# ML estimates (not simulated directly)

Formula  Space group  System  Method  Surface energy [J/m^2]
MgK2Cl4  Pna21  (010) slab  ML-r²SCAN+rVV10  0.27